Machine-learning estimates, not calculations

Crystal & Space group & Case & Theory & Result \\
\hline
wurtzite zinc oxide & - & (N$_\text{O}$ + Sn$_\text{Zn}$) complex & estimated hybrid DFT (HSE06) & binding energy (positive if they attract) (N_O(-1) + Sn_Zn(+2) → N_O–Sn_Zn(+1)) 1.81 eV \\
bixbyite In2O3 & Ia-3 & Ag on In's site next to W on In's site & estimated hybrid DFT (HSE06) & binding energy (positive if they attract) (Fermi level at mid-gap) 2.35 eV \\
sapphire (alumina) & - & (C$_\text{O}$ + Fe$_\text{Al}$) complex & estimated hybrid DFT (HSE06) & binding energy (positive if they attract) (C_O(-1) + Fe_Al(0) → C_O–Fe_Al(-1)) 1.28 eV \\
ferroelectric orthorhombic hafnium oxide & - & (Ag$_\text{Hf}$ + P$_\text{O}$) complex & estimated hybrid DFT (HSE06) & binding energy (positive if they attract) (Ag_Hf(-3) + P_O(+1) → Ag_Hf–P_O(-2)) 1.6 eV \\
zirconium silicate & I4$_{1}$/amd & (La$_\text{Zr}$ + Zn$_\text{Zr}$) complex & ML-hybrid DFT (HSE06) & binding energy (positive if they attract) (La_Zr(0) + Zn_Zr(+1) → La_Zr–Zn_Zr(+1)) 0.71 eV \\
zinc-blende GaAs & F-43m & In on Ga's site next to La on Ga's site & ML-predicted hybrid DFT (HSE06) & binding energy (positive if they attract) (between neutral defects) -0.03 eV \\
β-gallium oxide & C2/m & (Mo$_\text{Ga}$ + Ta$_\text{Ga}$) complex & surrogate hybrid DFT (HSE06) & binding energy (positive if they attract) (Mo_Ga(0) + Ta_Ga(+1) → Mo_Ga–Ta_Ga(+1)) 0.25 eV \\
diamond cubic silicon & - & (Ge$_\text{Si}$ + O$_\text{Si}$) complex & ML-estimated hybrid DFT (HSE06) & binding energy (positive if they attract) (between neutral defects) 0.45 eV \\
4H-silicon carbide & - & (Pt$_\text{C}$ + V$_\text{C}$) complex & surrogate hybrid DFT (HSE06) & binding energy (positive if they attract) (Pt_C(0) + v_C(0) → Pt_C–v_C(0)) 2.87 eV \\
h-boron nitride & P6$_{3}$/mmc & (Sn$_\text{B}$ + Ti$_\text{B}$) complex & ML-predicted hybrid DFT (HSE06) & binding energy (positive if they attract) (Sn_B(-1) + Ti_B(0) → Sn_B–Ti_B(-1)) 1 eV \\
alpha-quartz SiO2 & P3221 & As on Si's site next to Ca on Si's site & ML-hybrid DFT (HSE06) & binding energy (positive if they attract) (As_Si(-1) + Ca_Si(-2) → As_Si–Ca_Si(-3)) -1.19 eV \\
wurtzite gallium nitride & - & (I$_\text{N}$ + Ti$_\text{Ga}$) complex & ML-hybrid DFT (HSE06) & binding energy (positive if they attract) (I_N(+2) + Ti_Ga(0) → I_N–Ti_Ga(+2)) 0.6 eV \\
ZB indium phosphide & - & (Ge$_\text{In}$ + Mg$_\text{In}$) complex & surrogate hybrid DFT (HSE06) & binding energy (positive if they attract) (between neutral defects) 1.64 eV \\
monoclinic ZrO2 & P21/c & Li on Zr's site next to Mo on Zr's site & ML-estimated hybrid DFT (HSE06) & binding energy (positive if they attract) (between neutral defects) 4.07 eV \\
2H-aluminum nitride & - & interstitial N neighboring interstitial vanadium & ML-predicted hybrid DFT (HSE06) & binding energy (positive if they attract) (N_i(-1) + vanadium_i(0) → N_i–vanadium_i(-1)) 2.03 eV \\
2H-molybdenum disulfide & P6$_{3}$/mmc & (Ta$_\text{Mo}$ + Cu$_\text{i}$) complex & ML-hybrid DFT (HSE06) & binding energy (positive if they attract) (Ta_Mo(-1) + Cu_i(+1) → Ta_Mo–Cu_i(0)) 0.51 eV \\
diamond (carbon) & - & (As$_\text{C}$ + N$_\text{i}$) complex & ML-estimated hybrid DFT (HSE06) & binding energy (positive if they attract) (As_C(+1) + N_i(0) → As_C–N_i(+1)) 0.01 eV \\
rutile tin dioxide & P4$_{2}$/mnm & (P$_\text{Sn}$ + H$_\text{i}$) complex & ML-hybrid DFT (HSE06) & binding energy (positive if they attract) (P_Sn(+1) + H_i(+1) → P_Sn–H_i(+2)) 0.13 eV \\
diamond-cubic germanium & - & (N$_\text{Ge}$ + F$_\text{i}$) complex & ML-predicted hybrid DFT (HSE06) & binding energy (positive if they attract) (N_Ge(+1) + F_i(-1) → N_Ge–F_i(0)) 1.13 eV \\